These calculated values have been blurred a little, so none is exact.

The approximate r2SCAN with HSE06 band edges prediction for the n-type Schottky barrier height of the Rh/SiGe(110) metal-semiconductor junction is 0.89 eV.
Within approximate r2SCAN+rVV10 with HSE06 band edges, the n-type Schottky barrier height for the Sn(100)/LaAlO3(11−20) interface comes to about 1.61 eV.
We report the approximate r2SCAN with hybrid band edges electron barrier height for GaN with an a-Ga0.9Y0.1O1.29N0.14 overlayer (remark: a learned potential made the glass; this method failed a lab check: barrier for electrons) as 0.0 eV.
With exchange and correlation described by approximate r2SCAN+rVV10 with HSE06 band edges, the n-type Schottky barrier height for the Pt(111)/LiAlO2(100) interface is about 3.07 eV.
The approximate r2SCAN+rVV10 with HSE06 band edges result for the n-type Schottky barrier height of the Ir(111)/quartz-structured GeO2(0001) interface is about 0.9 eV.
This section concerns the cubic LaBi(100)/orthorhombic Mg2SiO4(100) interface (remark: this method failed a lab check: a barrier's change between two metals on one substrate), whose n-type Schottky barrier height in approximate r2SCAN+rVV10 with HSE06 band edges is about 2.67 eV.
Within the approximate r2SCAN+rVV10 with HSE06 band edges approximation, the n-type Schottky barrier height for the Ag(111)/ScN(001) interface takes the value 0.45 eV.
